Q: What does ML-DFT (r2SCAN) give for Ga3Al on amorphous ZrO2 (remark: a learned potential made the glass)?
A: The unrelaxed work of separation is 1.42 J/m².

Task: estimate the ML-DFT (r2SCAN) result for a Pb$_{3}$Zn/a-HfO$_{2}$ gate stack, with 2 interfacial O atoms per nm² (remark: a learned potential made the glass).
Answer: unrelaxed work of separation 1.59 J/m²

Q: What does ML-DFT (r2SCAN) give for a crystalline NbSr/a-ZrO$_{2}$ gate stack, with 4.5 interfacial O atoms per nm² (remark: a learned potential made the glass)?
A: The unrelaxed work of separation is 3.41 J/m².

Q: What does ML-DFT (r2SCAN) give for Zr3Cu on amorphous HfSiO4 (remark: a learned potential made the glass)?
A: The unrelaxed work of separation is 2.62 J/m².